Values estimated by a neural network (not calculations).

A Hᵢ center in GaAlO₃ (No. 12) (at the chemical potential limit most favorable to the defect) was studied in ML-r2SCAN with HSE06 band edges (remark: further charges may be stable), where its defect formation energy at mid-gap equals 0.67 eV.
Within an ML model of the study of a defect (r2SCAN, against HSE06's band edges, with one trapped carrier's self-interaction removed), interstitial Ne in KPaO2Se (P4mm) (remark: further charges may be stable) is found to have a mid-gap defect formation energy in the most favourable chemical-potential limit of 1.03 eV.
Na on Hf's site in Na6Hf18SiO41 (C2/m) (in the growth that favours it most) was studied in ML-r2SCAN with HSE06 band edges (remark: further charges may be stable), where its defect formation energy at mid-gap equals 0.82 eV.
A Fe_Os center in CsLiOsH₆ (No. 119) (at the chemical potential limit most favorable to the defect) was studied in ML-r2SCAN+rVV10 with HSE06 band edges (remark: further charges may be stable), where its defect formation energy at mid-gap equals 1.51 eV.
Within ML-r2SCAN+rVV10 with HSE06 band edges, Ta on W's site in Bi6WO12 (R-3) (in the growth that favours it most) (remark: further charges may be stable) is found to have a defect formation energy at mid-gap of -0.26 eV.
A Sr_Bi center in SrBi₂Ga₄O₁₀ (No. 14) (at the chemical potential limit most favorable to the defect) was studied in ML-r2SCAN with HSE06 band edges (remark: further charges may be stable), where its defect formation energy at mid-gap equals 0.84 eV.
An Y_Al center in Ba₂YAlTe₅ (No. 36) (at the chemical potential limit most favorable to the defect) was studied in ML-r2SCAN+rVV10 with HSE06 band edges (remark: further charges may be stable), where its defect formation energy at mid-gap equals 0.43 eV.
Within ML-r2SCAN+rVV10 with HSE06 band edges, In on Na's site in NaTmS2 (R-3m) (in the growth that favours it most) (remark: further charges may be stable) is found to have a defect formation energy at mid-gap of 0.34 eV.
Ru on Li's site in LiNbO3 (R3c) (in the growth that favours it most) was studied in ML-r2SCAN with HSE06 band edges (remark: further charges may be stable), where its defect formation energy at mid-gap equals -1.15 eV.
A v_O center in Pb₃(BO₃)₂ (No. 2) was studied in an ML model of the study of a defect (r2SCAN, against HSE06's band edges, with one trapped carrier's self-interaction removed) (remark: further charges may be stable), where its mid-gap defect formation energy in the most favourable chemical-potential limit equals 1.38 eV.
Within ML-r2SCAN with HSE06 band edges, a Tm_Mg center in MgMoN₂ (No. 194) (at the chemical potential limit most favorable to the defect) (remark: further charges may be stable) is found to have a defect formation energy at mid-gap of 1.39 eV.
A Sr_Sb center in Sr₆Sb₂O₁₁ (No. 1) (at the chemical potential limit most favorable to the defect) was studied in ML-r2SCAN with HSE06 band edges (remark: further charges may be stable), where its defect formation energy at mid-gap equals 3.18 eV.
Within ML-r2SCAN with HSE06 band edges, substitutional europium on the scandium site in magnesium scandium selenide (Fd-3m) (under the most favorable growth conditions for the defect) (remark: further charges may be stable) is found to have a defect formation energy at mid-gap of 0.84 eV.
An Al_Zn center in ZnIn₂Se₂S₂ (No. 1) (at the chemical potential limit most favorable to the defect) was studied in ML-r2SCAN+rVV10 with HSE06 band edges (remark: further charges may be stable), where its defect formation energy at mid-gap equals -0.14 eV.
Within ML-r2SCAN with HSE06 band edges, a v_Al center in Sr₂AlSbO₅ (No. 4) (at the chemical potential limit most favorable to the defect) (remark: further charges may be stable) is found to have a defect formation energy at mid-gap of 3.02 eV.
Within ML-r2SCAN with HSE06 band edges, As on Sc's site in ScAsO4 (Cmcm) (in the growth that favours it most) (remark: further charges may be stable) is found to have a defect formation energy at mid-gap of 0.82 eV.